Calculated results with some random noise added

crystal; space group; system; functional; remark; result
Si3N4; P63/m; interstitial Sb diffusion, β-phase, charge -1; approximate r2SCAN; -; migration barrier (along [0 0 1]) 0.12 eV
zinc-blende GaAs; F-43m; As replacing a Ga atom paired with Te replacing an As atom; approximate HSE06; at or just beyond a band edge in HSE06; +2/+1 level, VBM-referenced 0.02 eV